Estimated by a model fitted to DFT

Formula  Symmetry  System  Theory  Result
HfO2  P21/c  0 state of the Pd interstitial, monoclinic  ML-estimated r2SCAN  migration barrier 2.34 eV
silicon  -  interstitial Zr atom in the 0 charge state  ML-r2SCAN  energy barrier for diffusion (excluding formation) 2.16 eV
Ga2O3  C2/m  substitutional La on the Ga sublattice diffusing with a Ga vacancy with charge -3, β-phase  surrogate r2SCAN  migration barrier 2.36 eV
θ-Al2O3  -  +2 state of the Ta interstitial  ML-estimated HSE06  energy barrier for diffusion (excluding formation) 1.52 eV
Sc2O3  -  Zr in interstitial configuration with charge +4, bixbyite  ML-r2SCAN  migration barrier 2.22 eV
SnO2  P42/mnm  Re hopping via vacancies, rutile, on Sn's site, paired with a vacancy of Sn, charge -1  ML-r2SCAN  activation energy for migration 3.88 eV
Cu2O  Pn-3m  interstitial N [-1], cuprite  ML-estimated HSE06  migration barrier 0.96 eV
ZnS  F-43m  Si migration by the interstitial mechanism, zinc-blende, charge -2  estimated r2SCAN  migration barrier 1.04 eV
SnO  P4/nmm  W_i, q = +3, tetragonal  ML-r2SCAN  energy barrier for diffusion (excluding formation) 1.29 eV
SiC  -  Ru_Si with a neighbouring V_Si carrying total charge +4, 4H  estimated r2SCAN  long-range migration barrier 5.14 eV
In2O3  Ia-3  interstitial silver diffusion, bixbyite, charge +2  ML-r2SCAN  migration enthalpy 0.88 eV
rhombohedral LaAlO3  -  N in interstitial configuration, q = -3  surrogate r2SCAN  migration barrier 1.76 eV
monoclinic ZrO2  -  C substituting O and migrating via a O vacancy [+2]  ML-estimated HSE06  migration energy 2.29 eV
AlAs  F-43m  +1 state of I interstitial, zinc-blende  ML-predicted HSE06  migration barrier 1.31 eV
zinc-blende ZnTe  -  Al_int carrying total charge +3  ML-estimated r2SCAN  migration enthalpy 1.04 eV
bulk hexagonal BN  -  mobile interstitial Co [+3]  surrogate r2SCAN  energy barrier for diffusion (excluding formation) 0.81 eV
SiGe  -  Pd(i)(+2), ordered zinc-blende  ML-r2SCAN  long-range migration barrier 0.6 eV
wurtzite AlN  -  C on interstitial sites, q = 0  ML-HSE06  hopping barrier for long-range diffusion 1.84 eV
MgO  Fm-3m  N migration by the interstitial mechanism, rock-salt, charge -3  surrogate HSE06  migration barrier 1.98 eV
GeO2  P3121  interstitial Mn diffusion, α-quartz, charge +3  ML-r2SCAN  hopping barrier for long-range diffusion 0.36 eV
C54 TiSi2  -  Si-site Au with an adjacent Si vacancy  ML-estimated r2SCAN  kinetic barrier to long-range diffusion 1.21 eV
La2O3  -  interstitial Pd, q = +4, hexagonal  ML-predicted r2SCAN  long-range migration barrier 1.82 eV
wurtzite ZnO  -  Ti interstitial in the +4 charge state  ML-estimated r2SCAN  activation energy for migration 1.42 eV
GaSb  -  Ge on interstitial sites carrying total charge +2, zinc-blende  estimated HSE06  hopping barrier for long-range diffusion 1.21 eV
SiO2  P3221  As_O + V_O complex with charge -1, α-quartz  surrogate r2SCAN  migration energy 4.58 eV
InP  F-43m  Mn migration by the interstitial mechanism, zinc-blende, charge +1  surrogate r2SCAN  diffusion barrier 0.71 eV
orthorhombic YF3  -  Cu(i) carrying total charge +2  surrogate r2SCAN  migration barrier 1.41 eV
InGaAs2  P-4m2  Hf interstitial in the +2 charge state, ordered zinc-blende  ML-r2SCAN  migration barrier 1.15 eV
Ge  -  Ru in interstitial configuration in the +1 charge state, diamond-cubic  ML-estimated HSE06  diffusion barrier 0.62 eV
Pt  Fm-3m  vacancy-assisted I on Pt sites (with V_Pt), fcc  ML-estimated r2SCAN  migration barrier 1.3 eV
GaP  F-43m  yttrium migration by the vacancy mechanism, zinc-blende, on Ga's site, paired with a vacancy of Ga, charge -3  estimated r2SCAN  kinetic barrier to long-range diffusion 2.3 eV
C  Fd-3m  Se_C with a neighbouring V_C with charge -2, diamond-cubic  ML-estimated r2SCAN  migration barrier 8.48 eV